Task: estimate the ML-r²SCAN with HSE06 band edges result for ScPd2Ga on Si(110) (remark: this method failed a lab check).
Answer: electron barrier height 0.46 eV

Q: What does ML-r²SCAN with HSE06 band edges give for a NbGe2/ZnO(0001) Schottky junction (remark: this method failed a lab check)?
A: The electron barrier height is -0.47 eV.